Estimated by a model fitted to DFT

| compound | theory | interfacial work of separation [J/m2] |
|---|---|---|
| tetragonal Mo5Si3(110) deposited on tetragonal YB4(001) | ML-predicted r2SCAN+rVV10 | 3.73 |